Values estimated by a neural network for known or invented materials

Calculations on Zn2HgSr2Te5 (space group I-4m2) (at 300 K) with ML-r2SCAN+rVV10 yield a heat capacity weighted anharmonic linewidth percent of frequency of 6.22.